Surrogate-model predictions

{"formula": "monoclinic HfO2", "case": "complex of C replacing a Hf atom and F on the O site", "xc": "ML-estimated HSE06", "charge-conserving binding energy for C_Hf(0) + F_O(+1) → C_Hf–F_O(+1) [eV]": 0.77}
{"formula": "zinc-blende AlAs", "sg": "F-43m", "case": "Al-on-As substitution next to the N_i defect", "xc": "ML-estimated HSE06", "remark": "shallow levels aren't counted", "+2/+1 thermodynamic level (from VBM) [eV]": 0.02}
{"formula": "4H-SiC", "case": "F at a C site paired with interstitial Cr", "xc": "ML-HSE06", "fixed-charge binding energy (q = +1) [eV]": 1.97}
{"formula": "zinc-blende GaAs", "case": "substitutional Ti on the Ga sublattice next to a vacancy on the Ga site", "xc": "ML-estimated HSE06", "binding energy (attraction positive) for Ti_Ga(+1) + v_Ga(-1) → Ti_Ga–v_Ga(0) [eV]": 0.54}
{"formula": "silicon", "case": "nearest-neighbor pair of interstitial fluorine and interstitial chromium", "xc": "ML-HSE06", "binding energy (positive if they attract) (Cr_i(+1) + F_i(-1) → Cr_i–F_i(0)) [eV]": 1.06}
{"formula": "CdTe", "case": "interstitial W carrying total charge +2, zinc-blende", "xc": "ML-estimated r2SCAN", "hopping barrier for long-range diffusion [eV]": 1.03}
{"formula": "germanium", "case": "Au interstitial, q = +1", "xc": "ML-predicted r2SCAN", "diffusion barrier [eV]": 0.2}
{"formula": "hexagonal La2O3", "case": "Hf_La-Te_O pair", "xc": "ML-estimated HSE06", "binding energy for E_F pinned at the conduction band's bottom [eV]": 1.04}
{"formula": "alpha-quartz silica", "case": "interstitial vanadium paired with interstitial chromium", "xc": "ML-HSE", "remark": "shallow levels aren't counted", "(+3/+2) level relative to the valence band maximum [eV]": 2.28}
{"formula": "ceria (CeO2)", "sg": "Fm-3m", "case": "interstitial Cu next to interstitial Na", "xc": "ML-estimated HSE06", "binding energy (positive if they attract) (Cu_i(+2) + Na_i(+1) → Cu_i–Na_i(+3)) [eV]": -0.01}
{"formula": "Ta", "sg": "Im-3m", "case": "Br_Ta + V_Ta complex, bcc", "xc": "estimated r2SCAN", "migration barrier [eV]": 1.16}
{"formula": "2H-AlN", "case": "extra Ni atom between lattice sites directly beside Nb at a site normally held by Al", "xc": "ML-estimated HSE06", "binding energy of the complex formed via Nb_Al(-1) + Ni_i(0) → Nb_Al–Ni_i(-1) [eV]": 1.01}
{"formula": "HfZrO4", "sg": "Pc", "case": "complex of zinc substituting for hafnium and a cobalt interstitial, an ordered alloy", "xc": "ML-predicted HSE06", "energy released by the reaction Zn_Hf(0) + Co_i(+3) → Zn_Hf–Co_i(+3) [eV]": 1.79}
{"formula": "zinc-blende SiGe", "case": "Be_Si-Zn_Si complex, an ordered alloy", "xc": "ML-predicted HSE06", "binding energy with pair and constituents neutral [eV]": 0.26}
{"formula": "monoclinic ZrO2", "case": "complex of interstitial N and As on the Zr sublattice at nearest-neighbour separation", "xc": "surrogate HSE06", "remark": "shallow levels aren't counted", "transition level above valence band (-3/-5) [eV]": 5.07}
{"formula": "rhombohedral LiTaO3", "case": "+5 state of As interstitial", "xc": "surrogate r2SCAN", "migration energy [eV]": 2.98}